ML estimates for possibly hypothetical materials (not calculations)

When the Hg<sub>0.3125</sub>Mg<sub>0.6875</sub>Te–InSb heterointerface on CdTe(001) is calculated with ML-HSE06 + spin-orbit coupling (remark: this method failed a lab check), the ΔE<sub>c</sub> (InSb relative to Hg<sub>0.3125</sub>Mg<sub>0.6875</sub>Te) is -0.58 eV.

We ran ML-HSE06 + spin-orbit coupling on the In<sub>0.875</sub>Ga<sub>0.125</sub>As<sub>0.4375</sub>P<sub>0.5625</sub>–In<sub>0.75</sub>Al<sub>0.25</sub>As<sub>0.5</sub>P<sub>0.5</sub> heterointerface on In<sub>0.8125</sub>Ga<sub>0.1875</sub>As(001) (remark: this method failed a lab check) and found that its ΔE<sub>c</sub> (In<sub>0.75</sub>Al<sub>0.25</sub>As<sub>0.5</sub>P<sub>0.5</sub> relative to In<sub>0.875</sub>Ga<sub>0.125</sub>As<sub>0.4375</sub>P<sub>0.5625</sub>) is 0.28 eV.

We ran ML-HSE06 + spin-orbit coupling on the GaAs–Si<sub>0.75</sub>Ge<sub>0.25</sub> heterointerface on GaAs(110) (remark: this method failed a lab check) and found that its ΔE<sub>c</sub> (Si<sub>0.75</sub>Ge<sub>0.25</sub> relative to GaAs) is -0.28 eV.

When In0.25Ga0.75Sb/In0.125Al0.875Sb on In0.625Al0.375As(001) is calculated with ML-HSE06 + spin-orbit coupling (remark: this method failed a lab check), the ΔE<sub>c</sub> (In<sub>0.125</sub>Al<sub>0.875</sub>Sb relative to In<sub>0.25</sub>Ga<sub>0.75</sub>Sb) is 0.15 eV.

When the In<sub>0.1875</sub>Ga<sub>0.8125</sub>As–Hg<sub>0.375</sub>Cd<sub>0.375</sub>Mg<sub>0.25</sub>S<sub>0.625</sub>Se<sub>0.375</sub> heterointerface on GaAs(001) is calculated with ML-HSE06 + spin-orbit coupling (remark: this method failed a lab check), the ΔE<sub>c</sub> (Hg<sub>0.375</sub>Cd<sub>0.375</sub>Mg<sub>0.25</sub>S<sub>0.625</sub>Se<sub>0.375</sub> relative to In<sub>0.1875</sub>Ga<sub>0.8125</sub>As) is -0.56 eV.

We ran ML-HSE06 + spin-orbit coupling on Zn0.25Cd0.3125Mg0.4375S/Si on Ge(110) (remark: this method failed a lab check) and found that its ΔE<sub>c</sub> (Si relative to Zn<sub>0.25</sub>Cd<sub>0.3125</sub>Mg<sub>0.4375</sub>S) is -0.18 eV.

When In0.25Ga0.75As0.5625Sb0.4375/InAs0.3125P0.6875 on InP(001) is calculated with ML-HSE06 + spin-orbit coupling (remark: this method failed a lab check), the ΔE<sub>c</sub> (InAs<sub>0.3125</sub>P<sub>0.6875</sub> relative to In<sub>0.25</sub>Ga<sub>0.75</sub>As<sub>0.5625</sub>Sb<sub>0.4375</sub>) is -0.15 eV.

We ran ML-HSE06 + spin-orbit coupling on CdS0.25Se0.4375Te0.3125/In0.1875Al0.8125As0.1875Sb0.8125 on InAs0.9375Sb0.0625(001) (remark: this method failed a lab check) and found that its ΔE<sub>c</sub> (In<sub>0.1875</sub>Al<sub>0.8125</sub>As<sub>0.1875</sub>Sb<sub>0.8125</sub> relative to CdS<sub>0.25</sub>Se<sub>0.4375</sub>Te<sub>0.3125</sub>) is 1.11 eV.

We ran ML-HSE06 + spin-orbit coupling on In0.375Al0.625As/Al0.75Ga0.25As0.1875Sb0.8125 on InP(001) (remark: this method failed a lab check) and found that its ΔE<sub>c</sub> (Al<sub>0.75</sub>Ga<sub>0.25</sub>As<sub>0.1875</sub>Sb<sub>0.8125</sub> relative to In<sub>0.375</sub>Al<sub>0.625</sub>As) is 0.27 eV.

We ran ML-HSE06 + spin-orbit coupling on In0.875Ga0.125As/In0.25Al0.75As on InP(001) (remark: this method failed a lab check) and found that its ΔE<sub>c</sub> (In<sub>0.25</sub>Al<sub>0.75</sub>As relative to In<sub>0.875</sub>Ga<sub>0.125</sub>As) is 0.98 eV.

When the Si<sub>0.71875</sub>Ge<sub>0.28125</sub>–Si<sub>0.59375</sub>Ge<sub>0.40625</sub> heterointerface on GaAs(001) is calculated with ML-HSE06 + spin-orbit coupling (remark: this method failed a lab check), the ΔE<sub>c</sub> (Si<sub>0.59375</sub>Ge<sub>0.40625</sub> relative to Si<sub>0.71875</sub>Ge<sub>0.28125</sub>) is 0.12 eV.

When the Si<sub>0.875</sub>Ge<sub>0.125</sub>–Si<sub>0.78125</sub>Ge<sub>0.21875</sub> heterointerface on Si<sub>0.5</sub>Ge<sub>0.5</sub>(110) is calculated with ML-HSE06 + spin-orbit coupling (remark: this method failed a lab check), the ΔE<sub>c</sub> (Si<sub>0.78125</sub>Ge<sub>0.21875</sub> relative to Si<sub>0.875</sub>Ge<sub>0.125</sub>) is 0.06 eV.

When the In<sub>0.125</sub>Ga<sub>0.875</sub>As–Al<sub>0.3125</sub>Ga<sub>0.6875</sub>P heterointerface on AlAs<sub>0.5</sub>P<sub>0.5</sub>(001) is calculated with ML-HSE06 + spin-orbit coupling (remark: this method failed a lab check), the ΔE<sub>c</sub> (Al<sub>0.3125</sub>Ga<sub>0.6875</sub>P relative to In<sub>0.125</sub>Ga<sub>0.875</sub>As) is 0.06 eV.

When Cd0.0625Mg0.9375Te/Cd0.4375Mg0.5625Te on CdTe(001) is calculated with ML-HSE06 + spin-orbit coupling (remark: this method failed a lab check), the ΔE<sub>c</sub> (Cd<sub>0.4375</sub>Mg<sub>0.5625</sub>Te relative to Cd<sub>0.0625</sub>Mg<sub>0.9375</sub>Te) is -0.40 eV.

We ran ML-HSE06 + spin-orbit coupling on the In<sub>0.0625</sub>Al<sub>0.5</sub>Ga<sub>0.4375</sub>As<sub>0.875</sub>P<sub>0.125</sub>–In<sub>0.25</sub>Ga<sub>0.75</sub>As<sub>0.6875</sub>P<sub>0.3125</sub> heterointerface on GaAs<sub>0.9375</sub>P<sub>0.0625</sub>(001) (remark: this method failed a lab check) and found that its ΔE<sub>c</sub> (In<sub>0.25</sub>Ga<sub>0.75</sub>As<sub>0.6875</sub>P<sub>0.3125</sub> relative to In<sub>0.0625</sub>Al<sub>0.5</sub>Ga<sub>0.4375</sub>As<sub>0.875</sub>P<sub>0.125</sub>) is -0.37 eV.

When the Al<sub>0.3125</sub>Ga<sub>0.6875</sub>As–AlAs<sub>0.875</sub>P<sub>0.125</sub> heterointerface on InP(110) is calculated with ML-HSE06 + spin-orbit coupling (remark: this method failed a lab check), the ΔE<sub>c</sub> (AlAs<sub>0.875</sub>P<sub>0.125</sub> relative to Al<sub>0.3125</sub>Ga<sub>0.6875</sub>As) is 0.33 eV.

We ran ML-HSE06 + spin-orbit coupling on the In<sub>0.625</sub>Ga<sub>0.375</sub>As–In<sub>0.75</sub>Al<sub>0.25</sub>P heterointerface on AlAs(001) (remark: this method failed a lab check) and found that its ΔE<sub>c</sub> (In<sub>0.75</sub>Al<sub>0.25</sub>P relative to In<sub>0.625</sub>Ga<sub>0.375</sub>As) is 0.69 eV.

When the MgSe–Al<sub>0.875</sub>Ga<sub>0.125</sub>As<sub>0.1875</sub>Sb<sub>0.8125</sub> heterointerface on ZnTe(001) is calculated with ML-HSE06 + spin-orbit coupling (remark: this method failed a lab check), the ΔE<sub>c</sub> (Al<sub>0.875</sub>Ga<sub>0.125</sub>As<sub>0.1875</sub>Sb<sub>0.8125</sub> relative to MgSe) is 0.23 eV.

When the Ge–Zn<sub>0.6875</sub>Mg<sub>0.3125</sub>Se heterointerface on GaAs(001) is calculated with ML-HSE06 + spin-orbit coupling (remark: this method failed a lab check), the ΔE<sub>c</sub> (Zn<sub>0.6875</sub>Mg<sub>0.3125</sub>Se relative to Ge) is 0.12 eV.

We ran ML-HSE06 + spin-orbit coupling on the Hg<sub>0.5</sub>Zn<sub>0.5</sub>S–ZnSe<sub>0.9375</sub>Te<sub>0.0625</sub> heterointerface on AlAs<sub>0.75</sub>P<sub>0.25</sub>(110) (remark: this method failed a lab check) and found that its ΔE<sub>c</sub> (ZnSe<sub>0.9375</sub>Te<sub>0.0625</sub> relative to Hg<sub>0.5</sub>Zn<sub>0.5</sub>S) is 1.01 eV.

We ran ML-HSE06 + spin-orbit coupling on the In<sub>0.5</sub>Al<sub>0.5</sub>As–InP heterointerface on In<sub>0.6875</sub>Ga<sub>0.3125</sub>As(001) (remark: this method failed a lab check) and found that its ΔE<sub>c</sub> (InP relative to In<sub>0.5</sub>Al<sub>0.5</sub>As) is -0.20 eV.

We ran ML-HSE06 + spin-orbit coupling on the ZnSe–In<sub>0.5</sub>Ga<sub>0.5</sub>As heterointerface on GaAs(001) (remark: this method failed a lab check) and found that its ΔE<sub>c</sub> (In<sub>0.5</sub>Ga<sub>0.5</sub>As relative to ZnSe) is -0.49 eV.

We ran ML-HSE06 + spin-orbit coupling on the Si<sub>0.5</sub>Ge<sub>0.5</sub>–Si<sub>0.8125</sub>Ge<sub>0.1875</sub> heterointerface on Ge(110) (remark: this method failed a lab check) and found that its ΔE<sub>c</sub> (Si<sub>0.8125</sub>Ge<sub>0.1875</sub> relative to Si<sub>0.5</sub>Ge<sub>0.5</sub>) is -0.21 eV.

We ran ML-HSE06 + spin-orbit coupling on Si0.875Ge0.125/Ge on GaAs(001) (remark: this method failed a lab check) and found that its ΔE<sub>c</sub> (Ge relative to Si<sub>0.875</sub>Ge<sub>0.125</sub>) is 0.62 eV.

When the Al<sub>0.0625</sub>Ga<sub>0.9375</sub>As<sub>0.5</sub>Sb<sub>0.5</sub>–CdS heterointerface on InP(001) is calculated with ML-HSE06 + spin-orbit coupling (remark: this method failed a lab check), the ΔE<sub>c</sub> (CdS relative to Al<sub>0.0625</sub>Ga<sub>0.9375</sub>As<sub>0.5</sub>Sb<sub>0.5</sub>) is -0.50 eV.

We ran ML-HSE06 + spin-orbit coupling on GaAs0.0625Sb0.9375/In0.0625Ga0.9375Sb on InAs0.625P0.375(001) (remark: this method failed a lab check) and found that its ΔE<sub>c</sub> (In<sub>0.0625</sub>Ga<sub>0.9375</sub>Sb relative to GaAs<sub>0.0625</sub>Sb<sub>0.9375</sub>) is 0.03 eV.

We ran ML-HSE06 + spin-orbit coupling on GaAs/Cd0.25Mg0.75S on GaAs(110) (remark: this method failed a lab check) and found that its ΔE<sub>c</sub> (Cd<sub>0.25</sub>Mg<sub>0.75</sub>S relative to GaAs) is 0.16 eV.

We ran ML-HSE06 + spin-orbit coupling on the ZnS<sub>0.25</sub>Te<sub>0.75</sub>–Cd<sub>0.75</sub>Mg<sub>0.25</sub>Se heterointerface on InAs(110) (remark: this method failed a lab check) and found that its ΔE<sub>c</sub> (Cd<sub>0.75</sub>Mg<sub>0.25</sub>Se relative to ZnS<sub>0.25</sub>Te<sub>0.75</sub>) is -0.55 eV.

We ran ML-HSE06 + spin-orbit coupling on the Al<sub>0.5</sub>Ga<sub>0.5</sub>As–Al<sub>0.6875</sub>Ga<sub>0.3125</sub>Sb heterointerface on In<sub>0.75</sub>Al<sub>0.25</sub>As(001) (remark: this method failed a lab check) and found that its ΔE<sub>c</sub> (Al<sub>0.6875</sub>Ga<sub>0.3125</sub>Sb relative to Al<sub>0.5</sub>Ga<sub>0.5</sub>As) is 0.47 eV.

We ran ML-HSE06 + spin-orbit coupling on the Hg<sub>0.625</sub>Zn<sub>0.375</sub>Se<sub>0.0625</sub>Te<sub>0.9375</sub>–InP<sub>0.625</sub>Sb<sub>0.375</sub> heterointerface on InP(001) (remark: this method failed a lab check) and found that its ΔE<sub>c</sub> (InP<sub>0.625</sub>Sb<sub>0.375</sub> relative to Hg<sub>0.625</sub>Zn<sub>0.375</sub>Se<sub>0.0625</sub>Te<sub>0.9375</sub>) is 0.04 eV.

When AlAs0.75Sb0.25/AlAs on InP(001) is calculated with ML-HSE06 + spin-orbit coupling (remark: this method failed a lab check), the ΔE<sub>c</sub> (AlAs relative to AlAs<sub>0.75</sub>Sb<sub>0.25</sub>) is -0.11 eV.

When the CdTe–In<sub>0.375</sub>Ga<sub>0.625</sub>As<sub>0.25</sub>Sb<sub>0.75</sub> heterointerface on In<sub>0.375</sub>Al<sub>0.625</sub>Sb(001) is calculated with ML-HSE06 + spin-orbit coupling (remark: this method failed a lab check), the ΔE<sub>c</sub> (In<sub>0.375</sub>Ga<sub>0.625</sub>As<sub>0.25</sub>Sb<sub>0.75</sub> relative to CdTe) is -0.61 eV.